The following values are all machine-learning estimates of the named functional's results, rather than calculations or measurements. Some random noise has been added.

Note on Pd (001) deposited over 4.0 atoms/nm² of Al on YOF (0001) (rhombohedral oxyfluoride type) (remark: this method failed a lab check: a work of adhesion's change between two substrates): work of adhesion (energy per area to part the interface into relaxed surfaces, leaving the impurity where the energy is lower) with ML-predicted r2SCAN+rVV10 is about 0.77 J/m².
For Ag (001) on TeO2 (101) (paratellurite type) with an amount of C equivalent to 0.80 ML between them (remark: this method failed a lab check: a work of adhesion's change between two substrates), ML-predicted r2SCAN+rVV10 gives the relaxed work of separation (cost per unit area of detaching the film, with the impurity on the more favourable face) as 0.70 J/m².
ML-predicted r2SCAN+rVV10 puts the relaxed adhesion energy (work per area to split the interface, minimized over which surface keeps the impurity) for the Pd (111)/PtCoO2 (01-12) (delafossite type) junction incorporating S impurities at 8.7e14 cm⁻² (remark: this method has passed no lab check, and failed one on pairs that react) at 1.22 J/m².
The ML-predicted r2SCAN+rVV10 separation energy per unit area (after relaxation, impurity kept on the side that minimizes the energy) for Mo (110) deposited over 12.7 atoms/nm² of Cl on Mo-terminated SrMoO3 (001) (cubic perovskite type) (remark: this method has passed no lab check, and failed one on pairs that react) is 2.2 J/m².
In ML-predicted r2SCAN+rVV10, the relaxed separation energy per unit area associated with Ag (111) bonded to TiN (110) (rock salt type) with Cl at 11.2 atoms per nm² in between (remark: this method has passed no lab check, and failed one on pairs that react) is 1.46 J/m².
For the work of separation (relaxed, with the impurity staying on whichever surface gives the lower energy) of the interface between Bi (0001) and SiO2 (110) (rutile structure) containing Ti at 13.5 atoms per nm² (remark: this method failed a lab check: a work of adhesion's change between two substrates), ML-predicted r2SCAN+rVV10 yields about 1.2 J/m².
Going by ML-predicted r²SCAN, the relaxed separation work for Bi (0001) on YOF (0001) (rhombohedral oxyfluoride type) with 9.8 atoms of B per square nanometre where the two meet (remark: not checked against measurements) should be 0.1 J/m².
For a film of Pb (111) on ZrO2 (-111) (baddeleyite structure) with S at a coverage of 1.42 ML at the interface (remark: this method failed a lab check: a work of adhesion's change between two substrates), the ML-predicted r2SCAN+rVV10 work of separation after relaxation is 0.4 J/m².
The entry for the interface between Sn (100) and MoN (0001) (δ-MoN type) containing 4.4e14 S atoms per square centimetre (remark: not checked against measurements) records the ML-predicted r²SCAN relaxed work of separation (cost per unit area of detaching the film, with the impurity on the more favourable face) as 0.7 J/m².
For the Fe (110)/Ni2Si (210) (Co2Si type) interface after the addition of 1.1e15 F atoms per square centimetre (remark: this method has passed no lab check, and failed one on pairs that react), ML-predicted r2SCAN+rVV10 gives the interfacial work of separation (both surfaces relaxed, impurity retained by the one that binds it more strongly) as about 0.7 J/m².
The relaxed work of separation (cost per unit area of detaching the film, with the impurity on the more favourable face) obtained with ML-predicted r²SCAN for Al-terminated V2AlC (0001) (211 MAX type) covered first with P at 12.8 atoms per nm² and then with TiN (001) (remark: not checked against measurements) is 1.1 J/m².
Question: For Pd (111) in contact with Hf-terminated SrHfO3 (101) (orthorhombic perovskite type) across an interface containing 12.1 P atoms per square nanometre (remark: this method failed a lab check: a work of adhesion's change between two substrates), what is the work of separation (relaxed separated slabs minus the joined interface, per unit area, with the impurity on its preferred side) in ML-predicted r2SCAN+rVV10? Answer: 0.4 J/m².
The ML-predicted r2SCAN+rVV10 functional places the relaxed work of separation for PtSi (111) (MnP type) covered first with H at a coverage of 1/2 ML and then with W (110) (remark: this method has passed no lab check, and failed one on pairs that react) at 3.0 J/m².
Evaluating the interfacial work of separation (both surfaces relaxed, impurity retained by the one that binds it more strongly) for an interface holding a sheet density of 7.3e14 N atoms per cm² between Ni (001) and O-terminated PtCoO2 (0001) (delafossite type) (remark: this method has passed no lab check, and failed one on pairs that react) with ML-predicted r2SCAN+rVV10 gives 2.7 J/m².
Modelling Ni (111) on Ga2O3 (0001) (corundum structure) with 1.1e15 H atoms per square centimetre trapped beneath the film (remark: this method failed a lab check: a work of adhesion's change between two substrates) with ML-predicted r2SCAN+rVV10, one finds that the film-substrate work of separation (including relaxation, with the impurity remaining on the surface where it is more stable) is about 1.18 J/m².
Based on ML-predicted r2SCAN+rVV10, the relaxed work of separation (impurity left on the energetically preferred surface) for NiAl (110) on HfSi2 (101) (C49 type) with P at 0.25 monolayer coverage where the two meet (remark: this method has passed no lab check, and failed one on pairs that react) is estimated at 2.3 J/m².
